A fitted model's guesses for real and hypothetical materials (not calculations).

Calculations on Cr on Ga's site in Ga3AlAs4 [P-43m] with ML-r2SCAN with HSE06 band edges (remark: further charges may be stable) yield a transition level above valence band (0/-1) of 0.86 eV. With ML-DD-RSH-CAM, we obtain for Sb on Te's site in Li2YNpTe4 [P2/m] (remark: further charges may be stable) a transition level above valence band (0/-1) of 0.36 eV. With ML-r2SCAN with HSE06 band edges, we obtain for the Cl_O defect in Ca2TiSnSi2O10 [P-1] (remark: further charges may be stable) a transition level above valence band (0/-1) of 4.68 eV. Calculations on the Si_Al defect in chalcopyrite lithium aluminum ditelluride with ML-HSE (remark: further charges may be stable) yield a transition level above valence band (0/-1) of 2.12 eV. With ML-HSE, we obtain for the Vac_Ni defect in Cs3Ni2Se4 [P-1] (remark: further charges may be stable) a transition level above valence band (0/-1) of 0.92 eV. Calculations on vanadium at the O position in RaCrO2(SO3)F [Pbca] with ML-HSE (remark: further charges may be stable) yield a transition level above valence band (0/-1) of 3.45 eV. Calculations on the N_O defect in Bi2C2O7 [C2/m] with ML-HSE (remark: further charges may be stable) yield a transition level above valence band (0/-1) of 1.14 eV. With ML-DD-RSH-CAM, we obtain for Se on the Tc site in TcSeS [P6_3mc, #186] (remark: further charges may be stable) a transition level above valence band (0/-1) of 0.72 eV. With ML-HSE, we obtain for the Vac_Na defect in NaMnAs [P4/nmm] (remark: further charges may be stable) a transition level above valence band (0/-1) of 0.03 eV. With ML-DD-RSH-CAM, we obtain for the Hf_Sn defect in zinc hexafluorostannate [R-3] (remark: further charges may be stable) a transition level above valence band (0/-1) of 9.31 eV. Calculations on the Be_F defect in orthorhombic lithium aluminum hexafluoride with ML-r2SCAN with HSE06 band edges (remark: further charges may be stable) yield a transition level above valence band (0/-1) of 7.56 eV. With ML-r²SCAN, we obtain for the Al_Si defect in carborundum [P6_3mc] (remark: further charges may be stable) a transition level above valence band (0/-1) of 0.31 eV.